Properties predicted by machine learning (not calculations)

[ML-r2SCAN+SOC] K2Y2O7B2 [P21/c, No. 14]: conduction-band spin splitting Δ_c = 0.0 meV
[ML-r2SCAN+SOC] PaScS4 [C2/m, No. 12]: conduction-band spin splitting Δ_c = 0.0 meV
[ML-r2SCAN+SOC] SiBrCl2 [P21/c, No. 14]: conduction-band spin splitting Δ_c = 0.0 meV
[ML-r2SCAN+SOC] Mg2As2S6 [R-3, No. 148]: conduction-band spin splitting Δ_c = 0.0 meV
[ML-r2SCAN+SOC] C14H14BrO3 [P-1, No. 2]: conduction-band spin splitting Δ_c = 0.0 meV
[ML-r2SCAN+SOC] C27H27NO4 [P1, No. 1]: conduction-band spin splitting Δ_c = 0.0 meV
[ML-r2SCAN+SOC] Co2Al2Be3B2O12 [P-1, No. 2]: conduction-band spin splitting Δ_c = 0.0 meV
[ML-r2SCAN+SOC] Cs3Sb2Cl9 [P-3m1]: conduction-band spin splitting Δ_c = 0.0 meV